Estimates for ideal, clean interfaces

formula, functional, remark, W_sep [J m⁻²]
interface between Zn(0001) and TiB(101) (FeB type), estimated r2SCAN+rVV10, "this method has passed no lab check, and failed one on pairs that react", 2.41
Im-3m Fe(110) on I222 Ag2BaSnS4(010), estimated r2SCAN+rVV10, this method failed a lab check: work of separation, 1.92
Rh2P(110) on a TaTe4(110) substrate, estimated r2SCAN+rVV10, -, 1.35
V2AlC(0001) on an Al(100) substrate, estimated r2SCAN+rVV10, -, 4.29
Pnma HfSi(210) on Fm-3m YB12(100), estimated r2SCAN+rVV10, -, 3.42
TaRu(101) on a Sr2Nb5O9(001) substrate, estimated r2SCAN+rVV10, -, 2.13
Ca(111) on ZrO2-ended BaZrO3(001) (cubic perovskite structure), estimated r2SCAN+rVV10, this method failed a lab check: a work of adhesion's change between two substrates, 1.23
V(110) on Zr-ended CaZrO3(010) (orthorhombic perovskite structure), estimated r2SCAN+rVV10, this method failed a lab check: a work of adhesion's change between two substrates, 2.24
LuIr2(110) on a Nb3Sn(110) substrate, estimated r2SCAN+rVV10, -, 6.77
Imm2 Cu2GeTe3(010) on F-43m VFeSb(100), estimated r2SCAN+rVV10, this method failed a lab check: work of separation, 1.33
LiGa(110) on a LaMg2(110) substrate, estimated r2SCAN+rVV10, -, 1.64
P42/mnm IrO2(110) on Fd-3m LaNi2(100), estimated r2SCAN+rVV10, -, 3.84
P4/mmm PdHg(111) on Fm-3m Yb(111), estimated r2SCAN+rVV10, -, 2.83
bcc W(110) on a Nb5Se4(110) substrate, estimated r2SCAN+rVV10, -, 2.5
Nb5Si3(100) on a NiSi3P4(100) substrate, estimated r2SCAN+rVV10, this method failed a lab check: work of separation, 3.79
ZrS(001) on a SiS2(010) substrate, estimated r2SCAN+rVV10, this method failed a lab check: work of separation, 0.34
Cmcm BaPd(111) on R-3m CdCl2(0001), estimated r2SCAN+rVV10, this method failed a lab check: work of separation, 0.4
K3As(0001) on a CdF2(111) substrate, estimated r2SCAN+rVV10, -, 0.72
ZnGeO3(0001) on a SeO2(100) substrate, estimated r2SCAN+rVV10, -, 0.43
R-3m LiPb(11-20) on I4/mmm Pt2Si(100), estimated r2SCAN+rVV10, -, 1.9
W5Si3(110) on a Si(111) substrate, estimated r2SCAN+rVV10, this method failed a lab check: work of separation, 3.5
CoGe2(110) on a Ca2Pt3O8(0001) substrate, estimated r2SCAN+rVV10, this method failed a lab check: work of separation, 1.36
Ir4Si5(001) on a Ge2As2Te5(0001) substrate, estimated r2SCAN+rVV10, this method failed a lab check: work of separation, 1.01
LiPd(10-10) on a PbSe(100) substrate, estimated r2SCAN+rVV10, this method failed a lab check: work of separation, 1.59